Calculated results with some random noise added

diamond, Sn_C-V_C complex by approximate HSE06 → pair binding energy at total charge -2 10.94 eV